cubic YMg (100) on delafossite PtCoO2 (0001)
functional: ML-r²SCAN+rVV10
contact potential difference Φ(YMg) − Φ(PtCoO2): -2.56 eV